Compound  Method  Remark  Density [g/cm³]
amorphous Zn33Ge28Ti21In18 oxide  ML-r2SCAN+rVV10  a learned potential made the glass  5.14